{"formula": "K2NaAlP2", "sg": "Ibam", "xc": "ML-r2SCAN+rVV10", "effective mass of holes [m_0]": 1.65}
{"formula": "monoclinic BaGe3O16SnSr3", "sg": "C2", "xc": "ML-r2SCAN+U", "effective mass of holes [m_0]": 8.6}
{"formula": "monoclinic rubidium yttrium plutonium telluride (Rb2YPuTe4)", "sg": "P2/m", "xc": "ML-r2SCAN+rVV10", "effective mass of holes [m_0]": 0.79}
{"formula": "BaSnNb2O8", "sg": "C2/m", "xc": "ML-r2SCAN meta-GGA", "effective mass of holes [m_0]": 2.93}
{"formula": "orthorhombic magnesium zinc oxide (Mg3Zn2O5)", "sg": "Immm", "xc": "ML-r2SCAN+rVV10, averaged at 300 K", "average hole effective mass [m_0]": 1.41}
{"formula": "tetragonal silver indium aluminum telluride (Ag2InAlTe4)", "sg": "I-4", "xc": "ML-r2SCAN meta-GGA", "effective mass of holes [m_0]": 0.53}
{"formula": "triclinic C8H14NaNO5S", "sg": "P-1", "xc": "ML-r2SCAN+rVV10", "effective mass of holes [m_0]": 11.1}
{"formula": "trigonal Cl3H6K3O6Se", "sg": "P-3", "xc": "ML-r2SCAN meta-GGA", "effective mass of holes [m_0]": 14.9}
{"formula": "tetragonal calcium copper telluride (CaCu2Te2)", "sg": "P4cc", "xc": "ML-r2SCAN meta-GGA", "effective mass of holes [m_0]": 0.49}
{"formula": "monoclinic As2Cd6Cl3Rh", "sg": "C2/m", "xc": "ML-r2SCAN+rVV10", "effective mass of holes [m_0]": 0.96}
{"formula": "hexagonal barium strontium calcium hydride (Ba6Sr4Ca5H30)", "sg": "P-6m2", "xc": "ML-r2SCAN+rVV10", "effective mass of holes [m_0]": 1.33}
{"formula": "TlCoO2(OH)2", "sg": "Pc", "xc": "ML-r2SCAN+rVV10", "effective mass of holes [m_0]": 4.7}
{"formula": "cubic AmCr3FeO10V2", "sg": "Fm-3m", "xc": "ML-r2SCAN+U", "effective mass of holes [m_0]": 7.2}
{"formula": "tetragonal AgBiSe5Si", "sg": "I-4", "xc": "ML-r2SCAN+rVV10", "effective mass of holes [m_0]": 1.02}
{"formula": "monoclinic In3P2Sb", "sg": "Cc", "xc": "ML-r2SCAN+rVV10", "effective mass of holes [m_0]": 0.41}
{"formula": "orthorhombic BiIO3Se", "sg": "Pnma", "xc": "ML-r2SCAN meta-GGA", "effective mass of holes [m_0]": 2.72}
{"formula": "orthorhombic calcium nickel hafnium oxide (Ca23NiHf4O32)", "sg": "Cmmm", "xc": "ML-r2SCAN meta-GGA", "effective mass of holes [m_0]": 14.8}
{"formula": "monoclinic calcium manganese nitride (Ca5MnN4)", "sg": "Cm", "xc": "ML-r2SCAN meta-GGA", "effective mass of holes [m_0]": 5.4}
{"formula": "cubic silver indium titanium selenide (Ag3InTiSe4)", "sg": "P-43m", "xc": "ML-r2SCAN+rVV10", "effective mass of holes [m_0]": 0.92}
{"formula": "tetragonal barium indium uranium oxide (Ba2InUO6)", "sg": "I4/m", "xc": "ML-r2SCAN+U", "effective mass of holes [m_0]": 17.1}
{"formula": "K2TeF7", "sg": "C2/c", "xc": "ML-r2SCAN meta-GGA", "effective mass of holes [m_0]": 18.3}
{"formula": "HgPBr", "sg": "C2/m", "xc": "ML-r2SCAN+rVV10", "effective mass of holes [m_0]": 0.58}
{"formula": "trigonal Cl7Nb3Se", "sg": "P3m1", "xc": "ML-r2SCAN+rVV10", "effective mass of holes [m_0]": 8.5}
{"formula": "Cd2AsI", "sg": "P-4m2", "xc": "ML-r2SCAN+rVV10", "effective mass of holes [m_0]": 0.60}